Machine-learning estimates, not calculations

According to surrogate hybrid DFT (HSE06), the Mo_Zr-Cr_i associate in monoclinic zirconium(IV) oxide (space group No. 14) has a binding energy (positive if they attract) (Mo_Zr(+1) + Cr_i(+1) → Mo_Zr–Cr_i(+2)) of 0.27 eV.